# Values estimated by a neural network for known or invented materials (not calculations)

Calculations on I substituting for S (I_S) in SnAg2BaSeS3 in P1 (under the most favorable growth conditions for the defect) with ML-r2SCAN+rVV10 with HSE06 band edges (remark: further charges may be stable) yield a formation energy (charge 0, Fermi level at VBM) of 2.28 eV.
With ML-DFT-r2SCAN, we obtain for the strontium iridium oxide SrIrO5 in P-1 an elastic stiffness C44 of 31.0 GPa.
Calculations on the Ta2C (01-11) [P-3m1]/NaBr (100) [Fm-3m] contact with ML-r2SCAN+rVV10 with HSE06 band edges (remark: this method failed a lab check) yield a p-type Schottky barrier of 3.97 eV.
Calculations on intermetallic Nb2Au6Zn in P4_2/mnm with ML-DFT-r2SCAN yield an imaginary part of the interband dielectric function at 0.75 eV of 53.
With ML-DFT-r2SCAN, we obtain for Co2Fe38Sc14B14As7 in P4/mbm a density of 6.54 g cm⁻³.
With ML-r2SCAN shifted to the HSE06 gap, we obtain for Mo3InLiNa2O12 in P2_1 a zero-frequency electronic refractive index of 1.91.
Calculations on AlSc4SbS2 in P2/m with ML-r2SCAN+rVV10 yield an elastic stiffness C66 of 53.6 GPa.
With ML-r2SCAN+rVV10, we obtain for CuPd (110) on Ti-ended Ti5Si3 (10−11) (remark: this method failed a lab check) a Young's contact angle of 13 degrees.
With ML-r2SCAN+rVV10, we obtain for intermetallic Sr2Au2Bi3 in C2/m an elastic stiffness C11 of 75 GPa.
Calculations on the potassium strontium antimonide KSrSb in Imma with ML-r2SCAN+rVV10 yield an energy separation between the two highest valence bands of 0.025 eV.
Calculations on intermetallic Pd3PtBi2 in Immm with ML-DFT-r2SCAN yield a wavelength of the dip in R(λ) of 512 nm.
Calculations on intermetallic In2PdAgAu4 in P4/mmm with ML-DFT-r2SCAN yield a (ρλ)_max (worst transport axis) of 10.5 ×10⁻¹⁶ Ω m².